These calculated values have been blurred a little, so none is exact

{"compound": "monoclinic IGZO (InGaZnO4)", "space_group": "P2/m", "system": "oxygen divacancy, an ordered alloy", "method": "approximate HSE06", "binding energy of the complex (EF at the CBM, positive if bound) [eV]": 0.47}
{"compound": "3C-SiC", "space_group": "F-43m", "system": "interstitial H next to interstitial H", "method": "approximate HSE06", "binding energy of the complex ((H(i)-H(i)) (q = 0) formed from H(i) (q = -1) + H(i) (q = +1), positive if bound) [eV]": 1.47}
{"compound": "monoclinic hafnium oxide", "space_group": "P21/c", "system": "Sr substitutional on Hf adjacent to a Ti substitutional on Hf", "method": "approximate HSE06", "binding energy of the complex ((Sr(Hf)-Ti(Hf)) (q = -3) formed from Sr(Hf) (q = -2) + Ti(Hf) (q = -1), positive if bound) [eV]": -0.03}
{"compound": "cubic cuprous oxide (Cu2O)", "space_group": "Pn-3m", "system": "Cl substitutional on O adjacent to a Zn substitutional on Cu", "method": "approximate HSE06", "remark": "the host may rearrange around Cl_O–Zn_Cu(-1); the host may rearrange around Cl_O(-1)", "binding energy of the complex ((Cl(O)-Zn(Cu)) (q = -1) formed from Cl(O) (q = -1) + Zn(Cu) (q = 0), positive if bound) [eV]": 0.57}